A fitted model's guesses for materials that may not exist

[ML-r2SCAN meta-GGA] Tl3Ni/ZrO2 interface, with 7 O/nm² at the interface (remark: a learned potential made the glass; this method failed a lab check): effective workfunction Φ_eff = 4.92 eV
[ML-r2SCAN meta-GGA] RePt/HfO2 interface (remark: a learned potential made the glass; this method failed a lab check): effective workfunction Φ_eff = 4.64 eV
[ML-r2SCAN meta-GGA] crystalline NiSi/HfO2 interface (remark: a learned potential made the glass; this method failed a lab check): effective workfunction Φ_eff = 4.11 eV
[ML-r2SCAN meta-GGA] Al3Sr/HfO2 interface (remark: a learned potential made the glass; this method failed a lab check): effective workfunction Φ_eff = 3.28 eV
[ML-r2SCAN meta-GGA] FeNb/ZrO2 interface (remark: a learned potential made the glass; this method failed a lab check): effective workfunction Φ_eff = 3.91 eV
[ML-r2SCAN meta-GGA] Au3Nb/Al2O3 interface (remark: a learned potential made the glass; this method failed a lab check): effective workfunction Φ_eff = 4.68 eV
[ML-r2SCAN meta-GGA] largely disordered AlY on amorphous HfSiO4 (remark: a learned potential made the glass; this method failed a lab check): effective workfunction Φ_eff = 3.63 eV
[ML-r2SCAN meta-GGA] crystalline Mo3ZrN4/Al2O3 interface (remark: a learned potential made the glass; this method failed a lab check): effective workfunction Φ_eff = 3.43 eV